ML estimates for materials that may not exist (not simulated directly).

Q: What does ML-r2SCAN+rVV10 with HSE06 band edges give for trigonal silica(01-11) covered by tetragonal copper aluminum disulfide (101)?
A: The ΔE_v (CuAlS2 relative to SiO2) is 3.5 eV.

Task: estimate the ML-r2SCAN+rVV10 with HSE06 band edges result for cubic strontium zirconate (100) covered by cubic lead selenide (100).
Answer: ΔE_v (PbSe relative to SrZrO3) 2.4 eV

Task: estimate the ML-r2SCAN+rVV10 with HSE06 band edges result for cubic boron phosphide (110) covered by rhombohedral RbSmO2(10-14) (remark: 4f levels left out).
Answer: ΔE_v (RbSmO2 relative to BP) -0.4 eV

Q: What does ML-r2SCAN+rVV10 with HSE06 band edges give for rhombohedral copper aluminum oxide (01-12) covered by half-Heusler YNiSb(110)?
A: The ΔE_v (YNiSb relative to CuAlO2) is 2.1 eV.